Estimates, from a fitted model

For each compound: ML-estimated heat of formation [eV/atom]; ML-estimated melting temperature [K]; ML-estimated characteristic Debye temperature [kelvin]
As4H4 = 0.14 380 204
NbO$_3$ (niobium oxide) = -2.63 1600 440
NdTeBr = -1.89 1400 179
Co$_2$Ge$_2$Sc = -0.56 1600 411
ZnSiAg$_2$Se$_4$ = -0.48 1100 204
Cu$_2$SiO$_4$ = -1.79 1500 479
HfAl0.78Zn2.22 [Pm-3m] = -0.38 1400 346
Lu-Pt compound LuPt = -1.18 2400 207